According to ML-HSE06, triclinic F₁₇Lu₅Sr in P1, no. 1 has a high-frequency dielectric constant of 2.35.
According to ML-HSE06, tetragonal Cu₂F₇NaTl₂ in I4/mmm, no. 139 has a high-frequency dielectric constant of 3.13.
At the ML-r2SCAN level, monoclinic O₄Pb₂S₈SnSr₉ in Pm, no. 6 shows a r2SCAN-calculated ε_inf of 5.52.
At the ML-r2SCANh level, tetragonal Ba₂FNbO₉P₂ in P-4, no. 81 shows a high-frequency dielectric constant of 2.84.
At the ML-HSE06 level, Lu4Pd3O12 in P-1 shows a high-frequency dielectric constant of 6.02.
According to ML-r2SCANh, Cs3KRu2O8 in P-3m1 has a high-frequency dielectric constant of 2.87.
At the ML-r2SCAN level, triclinic As₂BiO₆P in P-1, no. 2 shows a high-frequency dielectric constant of 3.92.
At the ML-PBE0 level, monoclinic CdHf₄O₁₂Sr₃ in P2₁, no. 4 shows a high-frequency dielectric constant of 3.94.
According to ML-PBE0, orthorhombic NbO₆TbZr in Pna2₁, no. 33 has a high-frequency dielectric constant of 4.43.
At the ML-r2SCAN level, tetragonal CaS₄Tb₂ in I-42d, no. 122 shows a r2SCAN-calculated ε_inf of 6.73.
According to ML-HSE06, tetragonal AgBa₂O₆Te in I4/m, no. 87 has a high-frequency dielectric constant of 5.35.
According to ML-r2SCAN, monoclinic ordered MnGeAs₁.₅P₀.₅ in C2, no. 5 has a r2SCAN-calculated ε_inf of 13.6.
At the ML-r2SCAN level, FrRbHgF4 in I4mm shows a high-frequency dielectric constant of 2.52.
At the ML-r2SCAN level, tetragonal InNb₁₀O₄₀ReSr₈Tl₄ in P4/m, no. 83 shows a r2SCAN-calculated ε_inf of 4.97.
At the ML-r2SCAN level, Fr2SnAs2 in Ibam shows a r2SCAN-calculated ε_inf of 6.24.
At the ML-HSE06 level, BeSe in P42/mnm shows a high-frequency dielectric constant of 5.26.
According to ML-r2SCAN+U and HSE06, monoclinic BiO₆SbV in C2/c, no. 15 has a high-frequency dielectric constant of 5.27.
According to ML-r2SCAN, Mo2SeO3 in P63/mmc has a r2SCAN-calculated ε_inf of 9.8.
At the ML-r2SCAN and r2SCAN+rVV10 level, triclinic AlCl₈Cu₂Nd in P1, no. 1 shows a high-frequency dielectric constant of 3.27.
At the ML-r2SCAN level, InSiTe3 in P-31m shows a r2SCAN-calculated ε_inf of 10.8.
According to ML-HSE06, ScCd2AgTe10P2 in P-31c has a high-frequency dielectric constant of 11.9.
According to ML-r2SCAN, monoclinic La₂O₆Zn₃ in C2/m, no. 12 has a r2SCAN-calculated ε_inf of 4.02.
According to ML-r2SCAN, ScCoTiO5 in Amm2 has a high-frequency dielectric constant of 6.03.
According to ML-HSE06, Fe2Mo3O12 in P21/c has a high-frequency dielectric constant of 3.71.
At the ML-r2SCAN level, monoclinic C₁₆H₁₈O₂ in C2/c, no. 15 shows a high-frequency dielectric constant of 2.85.
According to ML-r2SCAN, NaAlSiSe4 in I-4 has a r2SCAN-calculated ε_inf of 4.69.
At the ML-r2SCAN level, tetragonal AlBe₂CuS₄ in I-4, no. 82 shows a r2SCAN-calculated ε_inf of 5.56.
At the ML-HSE06 level, monoclinic O₈Se₂Sm₃Ti₃ in P2₁/m, no. 11 shows a high-frequency dielectric constant of 5.27.
According to ML-HSE06, Mn8O10Cl3 in P1 has a high-frequency dielectric constant of 4.62.
At the ML-HSE06 level, rhombohedral K₃S₂Sb in R-3c, no. 167 shows a high-frequency dielectric constant of 3.81.
At the ML-HSE06 level, rhombohedral KNaO₆OsRu in R-3, no. 148 shows a high-frequency dielectric constant of 6.52.
At the ML-r2SCAN and r2SCAN+rVV10 level, orthorhombic C₈H₆Cl₃NO in Ama2, no. 40 shows a high-frequency dielectric constant of 2.84.